| formula | symmetry | case | theory | remark | result |
|---|---|---|---|---|---|
| Y₃Nb/a-Al₂O₃ stack | - | - | ML-r²SCAN | a learned potential made the glass | unrelaxed work of separation 3.9 J/m² |
| orthorhombic ScAlN₂(010) [wurtzite (10-10)] on an orthorhombic Ag₂BaSnSe₄(010) substrate | - | - | ML-r²SCAN+rVV10 with HSE06 band edges | - | valence offset (film less substrate) -1.5 eV |
| I4/mmm ZrH2(101) on Pnma LaYO3(100) | - | - | ML-r²SCAN+rVV10 | this method failed a lab check | work of separation 1.4 J/m² |
| magnesium dinitrate | #2 | (011̄)-oriented surface | ML-PBEsol | - | surface energy 0.1 J/m2 |
| glassy P₂₃.₈Al₃.₄Y₃.₄O₆₉.₅ | - | - | ML-r²SCAN+rVV10 | a learned potential made the glass | Young's modulus 57 GPa |
| Ca₂Ti | #62 | - | ML-r²SCAN+rVV10 | - | predicted band gap 0.0 eV |
| junction between InₓGa₁₋ₓAs (x = 0.3125) and AlₓGa₁₋ₓAs (x = 0.375) (substrate: In₀.₂₅Ga₀.₇₅As(001)) | - | - | ML-HSE06 + SOC | this method failed a lab check | hole barrier from the first layer into the second 0.2 eV |
| Fm-3m NaBr(100) on I4/mmm MoSi2(001) | - | - | ML-r²SCAN+rVV10 | this method failed a lab check | work of separation 0.4 J/m² |